Q: What does ML-r2SCAN give for Sr₈RhPt₂ (C2/m)?
A: The mean imaginary dielectric constant ε₂ due to interband transitions at wavelengths of 800 to 2500 nm is 26.4.

Q: What does ML-r2SCAN give for Pd₃Ga₁₁ (Immm)?
A: The mean imaginary dielectric constant ε₂ due to interband transitions at wavelengths of 800 to 2500 nm is 68.7.

Q: What does ML-r2SCAN give for La₉V₂AsN₁₂ (Cmmm)?
A: The mean imaginary dielectric constant ε₂ due to interband transitions at wavelengths of 800 to 2500 nm is 4.0.

Q: What does ML-r2SCAN give for BaMgPd₂Ag₂ (P4mm)?
A: The mean imaginary dielectric constant ε₂ due to interband transitions at wavelengths of 800 to 2500 nm is 31.9.

Q: What does ML-r2SCAN give for ZnRuRhSi (F-43m)?
A: The mean imaginary dielectric constant ε₂ due to interband transitions at wavelengths of 800 to 2500 nm is 11.1.

Task: estimate the ML-r2SCAN result for MgCuMn₂ (Cmmm).
Answer: mean imaginary dielectric constant ε₂ due to interband transitions at wavelengths of 800 to 2500 nm 34.8

Q: What does ML-r2SCAN give for Ca₂YFe (Amm2)?
A: The mean imaginary dielectric constant ε₂ due to interband transitions at wavelengths of 800 to 2500 nm is 32.5.

Task: estimate the ML-r2SCAN result for Ba₃Al₂SGe (Imm2).
Answer: mean imaginary dielectric constant ε₂ due to interband transitions at wavelengths of 800 to 2500 nm 9.8

Q: What does ML-r2SCAN give for Ba₄AuCu₃ (I4̄3m)?
A: The mean imaginary dielectric constant ε₂ due to interband transitions at wavelengths of 800 to 2500 nm is 25.7.

Q: What does ML-r2SCAN give for SnEu₂Al₃ (Cmcm)?
A: The mean imaginary dielectric constant ε₂ due to interband transitions at wavelengths of 800 to 2500 nm is 26.0.

Q: What does ML-r2SCAN give for CaTiAs2 (R-3m)?
A: The mean imaginary dielectric constant ε₂ due to interband transitions at wavelengths of 800 to 2500 nm is 18.2.

Q: What does ML-r2SCAN give for Li8Cr7Ge10 (Cmmm)?
A: The mean imaginary dielectric constant ε₂ due to interband transitions at wavelengths of 800 to 2500 nm is 22.4.